Estimated by a model fitted to DFT

monoclinic HfO2 [P21/c], V_Hf vacancy next to interstitial N by estimated HSE06 -> binding energy (positive if they attract) (Fermi level at the conduction band's bottom) -1.14 eV